Learned estimates of DFT results for real and hypothetical materials (not calculations)

According to ML-HSE06 hybrid DFT, Nd3Sc2Ga3O12 (space group Ia-3d) (remark: 4f levels left out) has a predicted minimum vertical gap between the valence and conduction bands of 5.27 eV.
According to ML-r2SCAN+rVV10, Ca3YP3 (space group P213) has a predicted minimum vertical gap between the valence and conduction bands of 1.56 eV.
At the ML-r2SCAN+U+rVV10 level, Y2Cu3O6 (space group P4/nmm) shows a predicted minimum vertical gap between the valence and conduction bands of 1.33 eV.
At the ML-HSE06 hybrid DFT level, TbSe3OBr (space group Ima2) (remark: 4f levels left out) shows a predicted minimum vertical gap between the valence and conduction bands of 1.83 eV.
At the ML-HSE06 hybrid DFT level, YIn3Ti2Se10 (space group C2/m) shows a predicted minimum vertical gap between the valence and conduction bands of 1.06 eV.
At the ML-HSE06 hybrid DFT level, RbCu2AsCl6 (space group R-3) shows a predicted minimum vertical gap between the valence and conduction bands of 3.38 eV.
According to ML-HSE06 hybrid DFT, Li2TaVO6 (space group P-1) has a predicted minimum vertical gap between the valence and conduction bands of 4.56 eV.
At the ML-r2SCAN meta-GGA level, AuAlWS6 (space group P222) shows a predicted minimum vertical gap between the valence and conduction bands of 1.17 eV.
At the ML-HSE06 hybrid DFT level, KB3Pt2F12 (space group Cmcm) shows a predicted minimum vertical gap between the valence and conduction bands of 2.94 eV.
According to ML-r2SCAN+rVV10, Cs3TlGe2I6 (space group C2/m) has a predicted minimum vertical gap between the valence and conduction bands of 2.04 eV.
At the ML-r2SCAN meta-GGA level, Zn3WO6 (space group P-421m) shows a predicted minimum vertical gap between the valence and conduction bands of 2.41 eV.
According to ML-HSE06 hybrid DFT, La6BeCd2Te12 (space group Pnma) has a predicted minimum vertical gap between the valence and conduction bands of 1.18 eV.